- monoclinic barium diselenide (BaSe2) (C2/c, no. 15), Cl_Se, under the most favorable growth conditions for the defect: ML-r²SCAN+rVV10 with HSE06 band edges (remark: further charges may be stable) defect formation energy at mid-gap 0.88 eV
- Co(0001) deposited on rhombohedral trifluoride-structured AlF3(10−10): ML-r²SCAN+rVV10 with HSE06 band edges electron barrier height 2.87 eV
- monoclinic Ir5Y6(31-2) surface (C2/m, no. 12): ML-DFT-r2SCAN H adsorption energy (r2SCAN) -1.03 eV
- monoclinic hexaindium heptasulfide (In6S7) (P21/m, no. 11), (10-1)-oriented surface: ML-r²SCAN+rVV10 surface energy σ 0.44 J/m²
- tetragonal NiPt3 (I4/mmm, no. 139): ML-DFT-r2SCAN elastic shear modulus 82 GPa
- triclinic BaCdIn2Te15ThZn9 (P-1, no. 2): ML-DFT-r2SCAN elastic shear modulus 17.2 GPa
- amorphous As29Ga37S34: ML-r²SCAN with HSE06's shift (remark: a learned potential made the glass; this method failed a lab check) estimated optical band gap (Tauc) 1.56 eV
- Hf3Fe2Cu (P4/mmm): ML-DFT-r2SCAN estimated VBM–CBM gap 0.00 eV